# Approximate values from a learned model for known or invented materials

MgAl2Se4 in I-42m; ML-HSE06 with spin-orbit coupling where it matters, averaged at 300 K, over all directions; avg. m_h* at the HSE06 level: 1.13 m0
AgMnCrH6 in P-1; ML-r2SCAN+U; hole effective mass: 2.59 m0
SrCaH3Br in Pmc2_1; ML-DFT (r2SCAN); hole effective mass: 1.19 m0
potassium tetrafluorobromate in I4/mcm; ML-DFT (r2SCAN); hole effective mass: 24.5 m0